# Estimates from a network trained on simulations for known or invented materials (not simulated directly)

ML-r2SCAN+rVV10 gives amorphous (ZrO₂)₀.₅₄(TiO₂)₀.₃₁(GeO₂)₀.₁₅ (remark: a learned potential made the glass) a mean coordination of the cations of 5.96.